Surrogate-model predictions

crystal, space group, system, method, remark, result
alpha-Al2O3, R-3c, Ta on Al's site next to interstitial Mn, ML-predicted hybrid DFT (HSE06), shallow levels aren't counted, transition level above valence band (+6/+5) 0.06 eV
ordered Hf0.5Zr0.5O2, "Pc, monoclinic", "indium incorporated on the zirconium sublattice next to a missing zirconium atom (In_Zr–v_Zr), modeled as an ordered alloy", surrogate hybrid DFT (HSE06), -, binding energy (positive if they attract) (In_Zr(-1) + v_Zr(-2) → In_Zr–v_Zr(-3)) 0.09 eV
monoclinic HfO2, "P21/c, monoclinic", potassium incorporated on the hafnium sublattice next to an interstitial lithium atom (K_Hf–Li_i), ML-estimated hybrid DFT (HSE06), -, binding energy (positive if they attract) (K_Hf(-3) + Li_i(+1) → K_Hf–Li_i(-2)) 1.07 eV
cubic BAs, F-43m, Si on B's site next to Sn on B's site, ML-predicted hybrid DFT (HSE06), -, binding energy (positive if they attract) (Si_B(+1) + Sn_B(+1) → Si_B–Sn_B(+2)) -0.52 eV